Values estimated by a neural network.

| Crystal | Symmetry | Case | Method | γ_surf [J m⁻²] |
|---|---|---|---|---|
| orthorhombic ClSSc | Pmmn | (0 0 1) face | ML-r²SCAN+D4 | 0.10 |
| orthorhombic La3PS6 | Cmc2_1 | (1 3 1) face | ML-r²SCAN+rVV10 | 0.59 |
| tetragonal Ag3Cd3Cu13Lu3S18 | I-4m2 | (1 1 2) face | ML-r2SCAN | 0.60 |
| orthorhombic HfSc3Zn8 | Pmm2 | (1 0 1) face | ML-LDA | 1.67 |
| lanarkite-type MoO5Pb2 | - | (0 0 1) face | ML-r2SCAN | 0.27 |
| orthorhombic CuS4TaTi | Imma | (0 3 1) face | ML-r²SCAN+rVV10 | 0.77 |
| tetragonal Ca8RuSb16Si7 | I-4 | (1 0 2) face | ML-r2SCAN | 0.51 |
| cubic IrW3 | Pm-3n | (1 0 0) face | ML-PBEsol | 3.36 |